Machine-learning estimates, not calculations

Compound; Theory; Remark; Result
YB₁₂(110)/AlN(11-20) interface; surrogate r2SCAN+rVV10; this method failed a lab check: work of separation; interface separation energy 3.1 J/m^2
Ag(001) on YAlO3(001) (orthorhombic perovskite structure); surrogate r2SCAN+rVV10; this method failed a lab check: a work of adhesion's change between two substrates; work of interfacial separation per unit area 0.92 J/m^2
Fm-3m Co(111) on Immm CsS(010); surrogate r2SCAN+rVV10; this method failed a lab check: work of separation; interface separation energy 1.05 J/m^2
NaErS₂(10-14)/Zn₃P₂(100) interface; surrogate r2SCAN+rVV10; -; interface separation energy 0.88 J/m^2
YNi₂(110)/TmTl(110) interface; surrogate r2SCAN+rVV10; -; interface separation energy 2.85 J/m^2
Cmce CoGe2(201) on Pm-3m LiTl(110); surrogate r2SCAN+rVV10; -; interface separation energy 1.46 J/m^2
Al(100)/Sb₂Te(0001) interface; surrogate r2SCAN+rVV10; -; interface separation energy 0.73 J/m^2
Cr₃C₂(001)/Li₃P(10-10) interface; surrogate r2SCAN+rVV10; this method failed a lab check: work of separation; interface separation energy 1.54 J/m^2